Estimated by a model fitted to DFT

Formula, Case, Method, Remark, Distance of the -1/-2 level below the conduction band [eV]
baddeleyite-type HfO2, one Ni atom in an interstitial position and an interstitial Cu atom on neighbouring sites, ML-predicted HSE06, shallow levels aren't counted, 0.19